Approximate values: calculated results with some random noise added.

The predicted E_seg at the most stable site for the Al host with Mo solute at T = 750 K, using approximate r2SCAN, is about -0.29 eV.
With exchange and correlation described by approximate r2SCAN, the E_seg at the most stable site for the Pt host with C solute at T = 700 K is -1.04 eV.
The approximate r2SCAN number for the E_seg at the most stable site of the Ta host with Se solute at T = 600 K is about -3.1 eV.
For Cl in Au at 400 K, the E_seg at the most stable site at the approximate r2SCAN level of theory is -0.9 eV.
Property: E_seg at the most stable site; system: the Co host with Bi solute at T = 850 K; approximate r2SCAN value: -1.5 eV.
Q: What is the approximate r2SCAN E_seg at the most stable site for antimony in hexagonal close-packed cobalt at 600 K? A: about -0.5 eV.
For Cr in Ru at 450 K, approximate r2SCAN gives the E_seg at the most stable site as -0.13 eV.
Based on approximate r2SCAN, the E_seg at the most stable site for the Co host with H solute at T = 550 K is estimated at -0.2 eV.
For the E_seg at the most stable site for Zn in Ta at 800 K, the approximate r2SCAN value is about -0.99 eV.
For Mg in Rh at 600 K, we find the approximate r2SCAN E_seg at the most stable site to be about -0.33 eV.
Approximate r2SCAN E_seg at the most stable site for the Au host with N solute at T = 650 K: -0.78 eV.
Using approximate r2SCAN, we find that the E_seg at the most stable site for the Mo host with Tl solute at T = 400 K is -1.7 eV.
The E_seg at the most stable site for the Ni host with B solute at T = 500 K, according to approximate r2SCAN, is -1.8 eV.
The value we adopt for the approximate r2SCAN E_seg at the most stable site of the Rh host with Re solute at T = 500 K is 0.1 eV.
We consider the Co host with Te solute at T = 800 K, for which the approximate r2SCAN E_seg at the most stable site is about -0.95 eV.
